formula  symmetry  functional  mean electron mass [m_e]
Cs3Sr4Np2Tl3Se12  P-1  ML-r²SCAN+rVV10, without spin-orbit coupling, over all directions  7.2
Sr4Ca4Mg3Ni3F28  #9  ML-r2SCAN meta-GGA  40